## InAs/In<sub>0.125</sub>Al<sub>0.5</sub>Ga<sub>0.375</sub>Sb on a (001) GaSb substrate
ML-HSE06+SOC results
remark: this method failed a lab check
electron barrier from the first layer into the second: 1.34 eV

## Fe3 Pb1 Sn1 (R-3m)
ML-DFT (r2SCAN) results
predicted band gap: 0.00 eV

## BaSi6ON8 (Imm2), neutral O vacancy, O-rich
ML-hybrid DFT (HSE06) results
formation energy: 5.06 eV

## O5 Sr2 Ti2 (P4/mmm)
ML-DFT (r2SCAN) results
predicted band gap: 0.00 eV